| crystal | method | remark | barrier height for electrons going from the first layer to the second layer [eV] |
|---|---|---|---|
| InGaAs (In fraction 0.375)/In0.5Al0.5As0.25P0.75 heterojunction (substrate: InP(110)) | ML-HSE06 + spin-orbit coupling | this method failed a lab check | 0.70 |
| GaP/AlAs on AlSb(110) | ML-HSE06 + spin-orbit coupling | this method failed a lab check | 0.59 |
| InGaAs (In fraction 0.375)/Al0.875Ga0.125As0.3125P0.6875 heterojunction (substrate: GaAs(001)) | ML-HSE06 + spin-orbit coupling | this method failed a lab check | 0.19 |
| GaAsP (P fraction 0.1875)/In0.3125Ga0.6875As0.5P0.5 heterojunction (substrate: InP(001)) | ML-HSE06 + spin-orbit coupling | this method failed a lab check | -0.01 |
| In0.5Ga0.5P/Al0.5In0.5As0.5P0.5 on GaP(001) | ML-HSE06 + spin-orbit coupling | this method failed a lab check | -0.27 |
| MgZnO (Mg fraction 0.3125)/Mg0.25Cd0.25Zn0.5O heterojunction (substrate: Al0.4375Ga0.5625N(10−10)) | ML-HSE06 + spin-orbit coupling | this method failed a lab check | -0.65 |
| GaAs0.875Sb0.125/AlP0.6875Sb0.3125 on GaAs(001) | ML-HSE06 + spin-orbit coupling | this method failed a lab check | -0.05 |
| SiGe (Ge fraction 0.40625)/Ge heterojunction (substrate: Si(110)) | ML-HSE06 + spin-orbit coupling | this method failed a lab check | 0.05 |
| SiGe (Ge fraction 0.96875)/In0.1875Ga0.8125As0.4375P0.5625 heterojunction (substrate: GaAs(001)) | ML-HSE06 + spin-orbit coupling | this method failed a lab check | 0.14 |
| In0.5625Al0.4375As0.875P0.125/InAsP (P fraction 0.375) heterojunction (substrate: GaAs0.75Sb0.25(001)) | ML-HSE06 + spin-orbit coupling | this method failed a lab check | -0.51 |
| In0.5Ga0.5As0.375P0.625/AlAsP (P fraction 0.0625) heterojunction (substrate: In0.125Ga0.875As(001)) | ML-HSE06 + spin-orbit coupling | this method failed a lab check | 0.17 |
| In0.1875Al0.75Ga0.0625P/In0.875Ga0.125P on GaAs(110) | ML-HSE06 + spin-orbit coupling | this method failed a lab check | -0.11 |